Surrogate-model predictions

Formula  Method  Remark  Ideal work of separation [J m-2]
cubic LaNi2(111) on rhombohedral PdCoO2(01-12)  ML-r²SCAN+rVV10  -  2.71
trigonal silicon nitride (10-10) on tetragonal nickel fluoride (100)  ML-r²SCAN+rVV10  -  2.4
monoclinic Nb2Se3(10-1) on half-Heusler NdPdBi(110)  ML-r²SCAN+rVV10  this method failed a lab check: work of separation  1.02
P21/c Ca3WO6(10-1) on Fd-3m ZnGa2O4(110)  ML-r²SCAN+rVV10  -  2.42